Si71C5O24 glass (2.877 g/cc); ML-r2SCAN+rVV10 (remark: a learned potential made the glass); energy of formation -0.51 eV per atom
Sb12Te79Se9 glass; ML-r2SCAN+rVV10 (remark: a learned potential made the glass); energy of formation 0.07 eV per atom
amorphous W74Si12P14; ML-DFT-r2SCAN (remark: a learned potential made the glass); energy of formation 0.16 eV per atom
amorphous Hf45Cu21Zr18Si16 oxynitride with 18% N; ML-r2SCAN+rVV10 (remark: a learned potential made the glass); energy of formation -2.88 eV per atom
(In2O3)0.22(SnO2)0.354(ZnO)0.232(HfO2)0.195 glass; ML-r2SCAN+rVV10 (remark: a learned potential made the glass); energy of formation -2.09 eV per atom
(TiO2)0.388(HfO2)0.362(Ta2O5)0.138(La2O3)0.113 glass; ML-r2SCAN+rVV10 (remark: a learned potential made the glass); energy of formation -3.47 eV per atom
Al0.52B0.48O1.167N0.222 glass; ML-r2SCAN+rVV10 (remark: a learned potential made the glass); energy of formation -2.56 eV per atom
(Al2O3)0.351(GeO2)0.649 glass; ML-r2SCAN+rVV10 (remark: a learned potential made the glass); energy of formation -2.43 eV per atom